Predictions of a model fitted to DFT for materials that may not exist (not simulated directly):

ML-r²SCAN+rVV10 run on ZrC (100)/1L-WSSe (Se side down) finished: unrelaxed work of adhesion = 0.48 J m-2
ML-r²SCAN+rVV10 run on Ta₂Se/1L-α-In₂Se₃ (tetrahedral In down) finished: unrelaxed work of adhesion = 0.31 J m-2
ML-r²SCAN+rVV10 run on In (101)/1L-WSi₂N₄ finished: unrelaxed work of adhesion = 0.32 J m-2
ML-r²SCAN+rVV10 run on monolayer Bi2Te3 on Ir(110) finished: unrelaxed work of adhesion = 3.15 J m-2